Values estimated by a neural network for real and hypothetical materials (not simulated directly).

When CaSnTe3 (No. 62) is calculated with ML-r2SCAN, the m*_pol (electron) is 0.6 m_e.

When a Va_O× center in CaVSeO6 (No. 163) is calculated with ML-r2SCAN, the change in total supercell magnetisation on introducing a vacancy is 0.01 Bohr magnetons.